Estimated by a model fitted to DFT

ML-estimated HSE06 gives Ti_int with charge 0 in ZnSe (zinc-blende) an activation energy for migration of 1.2 eV.
surrogate HSE06 gives the 1NN complex of S occupying one Si site with an extra Be atom between lattice sites in 4H-SiC a complex binding energy with E_F at the valence band's top of -2.09 eV.
surrogate r2SCAN predicts that the 0 state of Ge-site Sb with an adjacent Ge vacancy in germanium has a kinetic barrier to long-range diffusion of 0.94 eV.
ML-HSE06 predicts that the C-on-O substitution and O substituting for Al side by side in alpha-Al2O3 (remark: shallow levels aren't counted) has a transition level above valence band (-2/-3) of 5.58 eV.
ML-estimated HSE06 predicts that a Cd_B substitution next to Sc substituting for B in bulk hexagonal BN has a complex binding energy for total charge 0 of 0.65 eV.
ML-predicted HSE06 gives Ga on Al's site next to interstitial Cr in zinc-blende AlAs (remark: shallow levels aren't counted) a E_C − ε(+1/0) of 0.69 eV.
estimated HSE06 predicts that a P atom occupying an O site paired with a vacant Hf site in monoclinic HfO2 (remark: shallow levels aren't counted) has a transition level for +5/+3 relative to the VBM of 1.25 eV.
ML-r2SCAN predicts that F_int with charge +1 in MoS2 (P63/mmc) (bulk 2H) has a migration barrier of 1.27 eV.
estimated HSE06 gives Y substituting for In and N substituting for O on neighbouring sites in bixbyite In2O3 (Ia-3) a binding energy (positive if they attract) (N_O(+3) + Y_In(0) → N_O–Y_In(+3)) of 0.01 eV.
estimated r2SCAN predicts that Ni_Ga–V_Ga pair with charge -3 in Ga2O3 (β-phase) has a migration barrier of 1.8 eV.
ML-predicted HSE06 predicts that the Zr_Al-Fe_i complex in wurtzite AlN (remark: shallow levels aren't counted) has a 0/-1 thermodynamic level (from VBM) of 5.04 eV.
surrogate HSE06 predicts that a S atom occupying a C site paired with Zn in place of one C atom in diamond (remark: shallow levels aren't counted) has a CBM-referenced depth of ε(+1/0) of 4.31 eV.
ML-predicted HSE06 gives a nearest-neighbor pair of tantalum substituting for indium and beryllium substituting for indium in crystalline InGaZnO4, with Ga and Zn ordered in rows (remark: shallow levels aren't counted) a ε(+2/+1) referenced to the valence band edge of 0.18 eV.
ML-predicted HSE06 predicts that a single Li interstitial immediately neighbouring the Ga monovacancy in α-GaN (remark: shallow levels aren't counted) has a position of the -1/-2 level above the VBM of 1.47 eV.
ML-estimated HSE06 gives the 1NN complex of Fe on the Ti sublattice with B on the Ti sublattice in tetragonal SrTiO3 (remark: shallow levels aren't counted) a position of the 0/-1 level above the VBM of 0.95 eV.
ML-predicted HSE06 predicts that titanium substituting for zinc beside arsenic on the zinc site in zinc-blende ZnS (F-43m) has a stabilization energy of the pair in As_Zn(-1) + Ti_Zn(0) → As_Zn–Ti_Zn(-1) of 0.37 eV.
ML-r2SCAN gives diffusing W interstitials, q = +6 in orthorhombic YF3 a migration barrier of 2.65 eV.
ML-r2SCAN predicts that nickel migration by the interstitial mechanism in La2O3 (P-3m1) (hexagonal, charge +1) has an energy barrier for diffusion (excluding formation) of 0.67 eV.
surrogate HSE06 gives substitutional Y on the In sublattice paired with a vacant In site in zinc-blende InP (F-43m) a binding energy of the -1 complex of 0.25 eV.
estimated HSE06 gives a complex of a F_O substitution and an extra, interstitial N atom in quartz-type GeO2 a binding energy (positive if they attract) (Fermi level at mid-gap) of 1.88 eV.
ML-HSE06 predicts that the In_Si-Te_N complex in beta-Si3N4 has a binding energy of the pair in charge state 0 of 0.85 eV.
ML-predicted HSE06 gives magnesium at a tin site next to a V_Sn vacancy in rutile SnO2 a binding energy (positive if they attract) (between neutral defects) of 2.12 eV.
surrogate HSE06 predicts that the nearest-neighbour pair of an interstitial K atom and a single Si vacancy in alpha-quartz SiO2 (P3221) (remark: shallow levels aren't counted) has a position of the -1/-2 level above the VBM of 4.85 eV.
surrogate HSE06 predicts that Cu on Si's site next to interstitial Cu in diamond cubic Si (Fd-3m) (remark: shallow levels aren't counted) has a 0/-1 level, VBM-referenced of 0.71 eV.